Surrogate-model predictions

cubic HfIr3(100)/hexagonal VB2(10-11) junction | ML-r2SCAN+rVV10 | interfacial work of separation: 4.9 J/m²
P63/mmc Ti2AlC(0001) on R-3m Ca2AsI(0001) | ML-r2SCAN+rVV10 (remark: this method failed a lab check: work of separation) | interfacial work of separation: 0.88 J/m²
cubic Ni(111)/monoclinic Ni3Sn4(001) junction | ML-r2SCAN+rVV10 | interfacial work of separation: 3.21 J/m²
Fm-3m NdS(100) on Cmcm ScSi(010) | ML-r2SCAN+rVV10 | interfacial work of separation: 1.15 J/m²
Fm-3m Co2MnSi(111) on P4/nmm ThOS(001) | ML-r2SCAN+rVV10 (remark: this method failed a lab check: work of separation) | interfacial work of separation: 1.71 J/m²
tetragonal PtS(101)/cubic MnS(100) junction | ML-r2SCAN+rVV10 | interfacial work of separation: 1.13 J/m²
hexagonal TaB2(10-11)/cubic VH2(111) junction | ML-r2SCAN+rVV10 | interfacial work of separation: 2.58 J/m²
cubic SrO(100)/tetragonal Ca4Sb2O(001) junction | ML-r2SCAN+rVV10 | interfacial work of separation: 0.58 J/m²
C2/m NbSb2(10-1) on P-6m2 WN(10-10) | ML-r2SCAN+rVV10 | interfacial work of separation: 0.63 J/m²
cubic NbN(100)/tetragonal V8N(100) junction | ML-r2SCAN+rVV10 | interfacial work of separation: 3.96 J/m²
cubic PbSe(110)/cubic NbRuSb(110) junction | ML-r2SCAN+rVV10 | interfacial work of separation: 1.97 J/m²
I4/mmm Ba2ZnN2(101) on P42/mnm MgF2(100) | ML-r2SCAN+rVV10 | interfacial work of separation: 0.32 J/m²
cubic BaO(100)/hexagonal CuScO2(11-20) junction | ML-r2SCAN+rVV10 | interfacial work of separation: 1.54 J/m²
I4/mcm Ni2B(110) on P2/c InNbO4(010) | ML-r2SCAN+rVV10 (remark: this method failed a lab check: work of separation) | interfacial work of separation: 1.87 J/m²
orthorhombic Ag3Sn(100)/rhombohedral B6P(0001) junction | ML-r2SCAN+rVV10 (remark: this method failed a lab check: work of separation) | interfacial work of separation: 2.47 J/m²
Fm-3m HfO2(110) on P-43m Cu3TaTe4(110) | ML-r2SCAN+rVV10 | interfacial work of separation: 0.79 J/m²